Approximate values from a learned model (not simulated directly).

When the (103) surface of SrTi8O6 (C2/m) is calculated with ML-DFT (r2SCAN), the work function Φ is 3.1 eV. We ran ML-DFT (r2SCAN) on SrLaON (Pmc2_1, No. 26) and found that its predicted band-gap energy is 1.3 eV. When the (0001) surface of K2Mg3H8 (R-3m, No. 166) is calculated with ML-DFT (r2SCAN), the E_vac − E_VBM is 3.3 eV. When Cs4GeO4 (P2_1/c, No. 14) is calculated with ML-DFT (r2SCAN), the hole effective mass is 14 m_e. We ran ML-r2SCAN with HSE06's shift on amorphous Si63Ge30P7 oxide (remark: a learned potential made the glass; this method failed a lab check) and found that its predicted band gap energy by the Tauc method is 5.9 eV. When amorphous GeTeS (atomic ratio Ge:Te:S = 14:24:62) is calculated with ML-r2SCAN+D3 (remark: a learned potential made the glass), the predicted band gap (tail states excluded) is 1.6 eV. When ML MoTe2 contacted by VSe2 is calculated with ML-r2SCAN+rVV10 with HSE06 band edges (remark: this method failed a lab check), the n-SBH is 1.2 eV. When SrY2B2O7 (Cmcm) is calculated with ML-r2SCANh, the ε(0) is 13.